Estimates, from a fitted model

ML-estimated heat of formation [eV/atom]
Ba2B: -0.12
Lu11Ge10: -0.89
Ho2BrO10: -1.41
YPb1.17Ga1.83: -0.49
BMoC: -0.36
BeFe2S4: -0.70
Cs2NaBiBr6: -1.51
Li6ZrSnBr12: -1.57
KH7O4: -1.21
AgCO: -0.33
MoGeO4: -1.97
Cu0.92Fe0.08O: -0.84
H2CrO4: -1.32
Ag3TaS2: -0.45
BaMnSi (P4/nmm, tetragonal): -0.38
Mo5F3: -0.86
Zn0.051Ni0.969O2: -0.81
ScCu5: -0.18
HoSeBr: -2.14
Pd3Se2O10: -0.62
Cs2Mo2S7: -0.89
Ho3S4: -2.33
NaWIO4F4: -1.96
PdCo2 (Fd-3m, cubic): -0.02